Predictions of a model fitted to DFT for known or invented materials (not first-principles results):

Task: estimate the ML-r2SCAN+rVV10 result for a hexagonal Nd2O3 (0001)/orthorhombic In4Te3 (100) junction.
Answer: shortest nearest-neighbour distance across the interface 2.23 Å

Task: estimate the ML-r²SCAN result for Ta3Ti15MnRh10 in Cmmm.
Answer: imaginary permittivity ε″ at 633 nm 30.8

Task: estimate the ML-r2SCAN shifted to the HSE06 gap result for SrCa(OH)2Cl2 in P3m1.
Answer: Abbe number Vd 53.1

Task: estimate the ML-r2SCAN with HSE06 band edges result for a magnesium dopant on a gallium site (Mg_Ga) in GaAlN2 in P3m1 (remark: further charges may be stable).
Answer: (0/-) thermodynamic transition level below the conduction band edge 3.68 eV

Task: estimate the ML-r²SCAN result for Ti3PbGa5 in P63/mmc.
Answer: reflectivity at 650 nm 54.8 %

Q: What does ML-r²SCAN give for Sc3TaO4 in P6/m?
A: The cohesive energy is 6.95 eV/atom.

Task: estimate the ML-r²SCAN result for Ti3Ni4 in I4/mmm.
Answer: vibrational Helmholtz free energy at 100 K 33.8 meV atom⁻¹

Q: What does ML-r²SCAN give for NiPb7Si8O28 in P21?
A: The net magnetic moment μ is 0.002 Bohr magnetons per atom.

Task: estimate the ML-r²SCAN result for La2Ru2Sb in P4/mbm.
Answer: maximum Drude plasma frequency 3.29 eV

Q: What does ML-r2SCAN+U+rVV10 give for CaUI6 in P-31m?
A: The VB1–VB2 splitting in the spin channel of the VBM is 0.022 eV.

Task: estimate the ML-r²SCAN result for Sr8YIn2Pd3Pt7 in P-3m1.
Answer: lowest plasmon excitation energy 9.7 eV

Q: What does ML-r²SCAN give for Mn2Co2RhPtGa2 in P-4m2?
A: The ħω_p,min is 4.06 eV.

Q: What does ML-r²SCAN give for La3Mg2Ga in P-3m1?
A: The reflectivity at 550 nm is 59.4 %.

Q: What does ML-r2SCAN shifted to the HSE06 gap give for Zn3As2O6 in Pbam?
A: The refractive index nc at 589 nm is 1.84.

Q: What does ML-r²SCAN give for Lu2FeIn8 in P4/mmm?
A: The largest magnetic moment from the spin density integrated over an atomic sphere is 2.50 Bohr magnetons.

Task: estimate the ML-r²SCAN result for Ba2RhPdAu4 in Amm2.
Answer: absorption cross section per particle volume (C_abs/V) for a small sphere immersed in water, 400 to 700 nm 19.3 μm²/μm³

Q: What does ML-r²SCAN give for Dy3SbSe3 in C2/m?
A: The hole polaron stabilization energy is 21.2 meV.

Q: What does ML-r2SCAN shifted to the HSE06 gap give for K4SO5 in I4?
A: The photovoltaic efficiency limit of a 0.5 μm film from direct optical transitions is 0.0 %.

Task: estimate the ML-r2SCAN and r2SCAN+rVV10 result for K3Ca3Y4ScTe6Se6 in P-1.
Answer: ε0 − ε∞ 6.8

Q: What does ML-r²SCAN give for K3BiAs6Se12 in P-3?
A: The net magnetic moment μ is 0.000 Bohr magnetons per atom.

Q: What does ML-r2SCAN+rVV10 give for BaMn2Se3 in Pmn21?
A: The V/N is 26.8 Å^3/atom.

Q: What does ML-HSE06 give for LaY3Tl4Sb4I12 in Pbcm?
A: The estimated band gap in the presence of spin-orbit coupling is 1.24 eV.

Q: What does ML-r2SCAN shifted to the HSE06 gap give for Ca3GaRhO6 in R3m?
A: The optical anisotropy Δn in the long-wavelength limit is 0.116.

Task: estimate the ML-r2SCAN with HSE06's shift result for amorphous Zr70N30 oxide (remark: a learned potential made the glass; this method failed a lab check).
Answer: n (λ = 633 nm) 2.140